# Values estimated by a neural network for materials that may not exist

At the ML-DFT-r2SCAN level, the ZrSi/GaN(0001) metal-semiconductor junction shows an interface energy E_int of 0.70 J/m².
According to ML-r2SCAN with HSE06 band edges, the Ca₂In/AlN(0001) metal-semiconductor junction (remark: this method failed a lab check) has an electron barrier height of 2.40 eV.
According to ML-DFT-r2SCAN, O9 Ta2 Ti2 [P2/m] has an εs of 59.5.
According to ML-DFT-HSE06, the (112̄1) face of Au3 Cs1 Te2 [P3̄m1] (from the bulk band edges) has an ionisation energy of 5.05 eV.
According to ML-DFT-r2SCAN, Cr1 La1 Si1 [P4/nmm] (remark: without LO-TO splitting) has a highest optical phonon frequency at Γ of 289 1/cm.
According to ML-HSE06 with spin–orbit coupling, AlAs/In0.1875Ga0.8125As0.875P0.125 on GaAs(001) (remark: this method failed a lab check) has a valence-band offset (AlAs minus In₀.₁₈₇₅Ga₀.₈₁₂₅As₀.₈₇₅P₀.₁₂₅) of -0.59 eV.
According to ML-DFT-r2SCAN, Mg4 P3 Rb1 [P3̄m1] has an average LTC at 300 K excluding isotope scattering, from r2SCAN Boltzmann transport calculations of 3.20 W m-1 K-1.
According to ML-r2SCAN+U, Cr1 Cs1 O7 V2 [P2/c] has a hole mass of 11.3 m₀.
According to ML-r2SCAN+rVV10 with HSE06 band edges, the Na(110)–TiO₂(101) (anatase type) interface has an electron barrier height of -0.08 eV.
At the ML-r2SCAN+U level, Bi1 Mo1 S4 [Pnc2] shows a hole mass of 1.81 m₀.
At the ML-r2SCAN+rVV10 level, a dilute Mg solute in As [Cmce] shows a solution energy E_sol (elemental solute reference) of -0.29 eV.
According to ML-DFT-HSE06, the (103) face of Cu2 Mg1 S4 Sn1 [I4̄2m] (from the bulk band edges) has an ionisation energy of 5.97 eV.